Surrogate-model predictions

When a defect pair of a N interstitial and S incorporated on the O sublattice (N$_\text{i}$–S$_\text{O}$) in monoclinic zirconia (No. 14) is calculated with ML-estimated hybrid DFT (HSE06) (remark: shallow levels aren't counted), the (+6/+5) charge transition level above the VBM is 0.8 eV.
When a defect pair of a N interstitial and Ni incorporated on the Hf sublattice (N$_\text{i}$–Ni$_\text{Hf}$) in baddeleyite-type hafnium oxide is calculated with ML-predicted hybrid DFT (HSE06) (remark: shallow levels aren't counted), the (-3/-5) charge transition level above the VBM is 4.19 eV.
We ran ML-predicted hybrid DFT (HSE06) on a defect pair of Se incorporated on the C sublattice and O incorporated on the C sublattice (Se$_\text{C}$–O$_\text{C}$) in 3C-silicon carbide (No. 216) (remark: shallow levels aren't counted) and found that its (+4/+2) charge transition level above the VBM is 0.7 eV.
When a defect pair of Y incorporated on the Zr sublattice and Ca incorporated on the Hf sublattice (Y$_\text{Zr}$–Ca$_\text{Hf}$) in ordered Hf$_{0.5}$Zr$_{0.5}$O$_{2}$ (No. 7) (atomically ordered alloy) is calculated with estimated hybrid DFT (HSE06) (remark: shallow levels aren't counted), the (0/-1) charge transition level above the VBM is 0.9 eV.